# ML estimates for real and hypothetical materials (not calculations)

Crystal; Symmetry; Case; Theory; Remark; Result
Be₂Fe₅Si; #140; (112)-oriented surface; ML-DFT (LDA); -; work function 4.61 eV
Cd₂Cs₂S₄Sr; #12; -; ML-r2SCAN+rVV10; -; bulk modulus 30.6 GPa
AuSc₂Sn; #11; -; ML-DFT-r2SCAN; -; plasma frequency 2.83 eV
Li(100) (Im-3m)/KCl(110) (Fm-3m); -; -; ML-r2SCAN+rVV10; this method failed a lab check; work of separation 0.27 J/m²